Compound	Symmetry	System	Theory	Result
Pd2La3	Cmcm	-	ML-r2SCAN+rVV10	formation energy -0.65 eV/atom
HfPdZn2	Cmcm	(150) surface	ML-r²SCAN	work function 4.16 eV